# Approximate values from a learned model

Compound & Symmetry & Theory & Result \\
\hline
orthorhombic Y2Ni5Ga4 & Fmmm & ML-r²SCAN & ε2 at 1.5 eV excluding the intraband (Drude) term 16.5 \\
In5RbSe & P-3m1 & ML-r²SCAN+rVV10 & net magnetization 0.000 μ_B/atom \\